Properties predicted by machine learning (not simulated directly)

| crystal | symmetry | case | theory | remark | result |
|---|---|---|---|---|---|
| Be5Co9Ge3Os10 | P-4 | - | ML-r2SCAN meta-GGA | - | E_form 0.02 eV per atom |
| Cs10Te4Se | I4/m | In_Se defect, defect formation energy minimized over growth conditions | ML-r²SCAN with HSE06 band edges | further charges may be stable | formation energy with the Fermi level at midgap 1.09 eV |